{"compound": "Y11AgSb3IO28", "space_group": "P2", "method": "ML-HSE06", "formation energy per atom [eV/atom]": -2.73}
{"compound": "InP/Zn0.4375Mg0.5625Se heterojunction on InP(001)", "method": "ML-HSE06+SOC", "remark": "this method failed a lab check", "E_c(Zn0.4375Mg0.5625Se) - E_c(InP) [eV]": 0.57}
{"compound": "CaCdO7P2", "space_group": "P-1", "system": "(001)-oriented surface, from the bulk band edges", "method": "ML-HSE06", "valence band maximum below the vacuum level [eV]": 8.80}
{"compound": "GeLa16O72Si23", "space_group": "Cm", "method": "ML-r²SCAN", "optical permittivity ε_opt": 3.12}
{"compound": "BiLuGaAlO6", "space_group": "P21", "method": "ML-HSE06", "estimated E_g [eV]": 4.53}
{"compound": "zinc sulfide (ZnS)", "space_group": "P6_3mc", "system": "substitutional P impurity at the S site (PS)", "method": "ML-HSE06", "remark": "further charges may be stable", "E(+1/0) - E_VBM [eV]": 0.43}
{"compound": "As3K5O10", "space_group": "P2_12_12_1", "method": "ML-HSE06", "estimated E_g [eV]": 5.25}
{"compound": "Mo(110) coating on Re-ended ReB2(0001) (rhenium diboride structure)", "method": "ML-r²SCAN+rVV10", "remark": "this method failed a lab check", "work of separation W_sep [J/m2]": 5.74}